These calculated values have been blurred a little, so none is exact

ordered zinc blende SiGe, S diffusing interstitially, neutral charge state by approximate DFT-r2SCAN (remark: The program warned of excitonic_instability at the lowest form or on the highest hop, so an electronic state may not be the lowest; At the highest saddle the closed shell isn't the lowest electronic state) => migration barrier (in all three dimensions) 2.1 eV